{"formula": "Al1 Nb2 Rh2 Ta2 Zn1", "sg": "P-4m2", "xc": "ML-r²SCAN", "energy of the lowest plasmon mode [eV]": 19}
{"formula": "La6Ta14AgAu3", "sg": "P-31m", "xc": "ML-r²SCAN", "energy of the lowest plasmon mode [eV]": 14}
{"formula": "La2 Pa1 Rh2", "sg": "P4/mbm", "xc": "ML-r²SCAN", "energy of the lowest plasmon mode [eV]": 11}
{"formula": "Ag1 Pd1 Si2 Y1", "sg": "I-4m2", "xc": "ML-r²SCAN", "energy of the lowest plasmon mode [eV]": 15}
{"formula": "Mg2TiGa2", "sg": "Cmmm", "xc": "ML-r²SCAN", "energy of the lowest plasmon mode [eV]": 14}
{"formula": "Ag9 Co2 Mo6 Rh1", "sg": "P42/mmc", "xc": "ML-r²SCAN", "energy of the lowest plasmon mode [eV]": 10}
{"formula": "Ca1 Cu2 Ga1 Zn1", "sg": "Imm2", "xc": "ML-r²SCAN", "energy of the lowest plasmon mode [eV]": 12}
{"formula": "Ir6 Nb2 Ru1", "sg": "C2/m", "xc": "ML-r²SCAN", "energy of the lowest plasmon mode [eV]": 14}